Machine-learning estimates, not calculations

formula; system; functional; remark; transition level above valence band (0/-2) [eV]
θ-Al2O3; As_O-H_i complex; ML-estimated HSE06; shallow levels aren't counted; 5.37